Neural-network predictions for materials that may not exist (not simulated directly)

We ran ML-r2SCAN on SrAl2Sn2O8 [#15] (at 300 K) and found that its isotopically pure lattice thermal conductivity is 2.90 W/(m K).
We ran ML-r2SCAN on Cu2WO3(SiO4) [#8] and found that its mean electron effective mass is 11.1 m_e.
When an O dopant on a N site (O_N) in BeGeN2 [#33] is calculated with ML-HSE06 (remark: further charges may be stable), the transition level above valence band (0/-1) is 3.82 eV.
We ran ML-r²SCAN+rVV10 on the (100) surface of Sc5Si2As2 [Cmce] and found that its work function is 4.35 eV.
We ran ML-r²SCAN+rVV10 with HSE06 band edges on Fm-3m Yb(111) on I4/mcm BaTe2(101) (remark: this method failed a lab check) and found that its electron barrier is 0.48 eV.
We ran ML-r²SCAN+rVV10 with HSE06 band edges on F on S's site in Si2SeS3 [Cm] (in the growth that favours it most) (remark: further charges may be stable) and found that its formation energy with Fermi level in mid gap is 1.84 eV.
When K10Ge(PO4)4 [#1] is calculated with ML-r2SCAN, the electronic permittivity by r2SCAN is 2.37.
We ran ML-r²SCAN+rVV10 on amorphous Si65Fe26B9 oxynitride with 5% N (remark: a learned potential made the glass) and found that its Young's modulus is 65 GPa.
When K4CdAs2 [#166] is calculated with ML-HSE06, the electronic permittivity is 4.60.
When Si(110) with a Hf3Rh5 overlayer is calculated with ML-r2SCAN, the interface energy is 0.04 J/m².
We ran ML-HSE06 on Ca6OSe5 [C2/m] and found that its formation energy is -2.28 eV/atom.
We ran an ML model of a dielectric-dependent hybrid+SOC on the NaSbO3/Ba0.5Sr0.5TiO3 heterojunction on PbTiO3(001) (remark: this method failed a lab check) and found that its hole barrier from the first layer into the second is -1.00 eV.
We ran ML-DD-RSH-CAM on a Sn dopant on a Ga site (Sn_Ga) in Ga2O3 [#12] (remark: further charges may be stable) and found that its transition level above valence band (+1/0) is 5.60 eV.
We ran ML-r²SCAN+rVV10 on SnHfBiGaOx glass (Sn:Hf:Bi:Ga = 34:28:27:11) (remark: a learned potential made the glass) and found that its Young's modulus is 98 GPa.
We ran ML-r²SCAN+rVV10 with HSE06 band edges on Au(001)/Y2SiO5(001) and found that its electron barrier is 4.09 eV.
When Cs2InAgAsP [#2] is calculated with ML-r²SCAN+rVV10, the mean electron effective mass is 0.34 m_e.